Estimated by a model fitted to DFT

Within ML-estimated r2SCAN+rVV10, Fm-3m Ac(111) on I-42d CaGeN2(110) (remark: this method failed a lab check: work of separation) is found to have a separation work of 2.01 J m-2. Within ML-estimated r2SCAN+rVV10, W2C(101) grown on Mg(0001) is found to have a separation work of 2.81 J m-2. Within ML-estimated r2SCAN+rVV10, Mo(110) grown on Mo2C(010) is found to have a separation work of 5.02 J m-2. Ti8C5(0001) grown on ZnGeN2(100) was studied in ML-estimated r2SCAN+rVV10 (remark: this method failed a lab check: work of separation), where its separation work equals 4.28 J m-2. Within ML-estimated r2SCAN+rVV10, LaH2(111) grown on LaCuOS(001) (remark: this method failed a lab check: work of separation) is found to have a separation work of 1.41 J m-2. Fe(100) grown on hexagonal CdS(10-10) was studied in ML-estimated r2SCAN+rVV10 (remark: this method failed a lab check: work of separation), where its separation work equals 1.35 J m-2. Within ML-estimated r2SCAN+rVV10, Zr3O(0001) grown on NiSb(10-10) is found to have a separation work of 2.96 J m-2. Within ML-estimated r2SCAN+rVV10, WB(001) grown on CaCd2P2(0001) (remark: this method failed a lab check: work of separation) is found to have a separation work of 1.17 J m-2. P4/nmm Bi2OS2(001) on R-3m NaYS2(10-14) was studied in ML-estimated r2SCAN+rVV10, where its separation work equals 0.84 J m-2. MgF2(101) with an Os(0001) overlayer was studied in ML-estimated r2SCAN+rVV10 (remark: this method failed a lab check: a work of adhesion's change between two substrates), where its ideal work of separation (W_sep) equals 0.71 J m-2. Within ML-estimated r2SCAN+rVV10, HgPo(100) grown on Mo(110) is found to have a separation work of 2.75 J m-2. Within ML-estimated r2SCAN+rVV10, Ca2Ta2O7(110) grown on CsAu(110) is found to have a separation work of 0.52 J m-2. Pcca BiGaO3(100) on I4/mmm Na4OI2(001) was studied in ML-estimated r2SCAN+rVV10, where its separation work equals 0.38 J m-2. PtCoO2(11-20) grown on SrMg2Bi2(10-11) was studied in ML-estimated r2SCAN+rVV10 (remark: this method failed a lab check: work of separation), where its separation work equals 1.8 J m-2. Ag(111) grown on MgBr2(0001) was studied in ML-estimated r2SCAN+rVV10 (remark: this method failed a lab check: work of separation), where its separation work equals 0.32 J m-2. Within ML-estimated r2SCAN+rVV10, Y3Ge5(010) grown on SrZnO2(001) (remark: this method failed a lab check: work of separation) is found to have a separation work of 1.58 J m-2.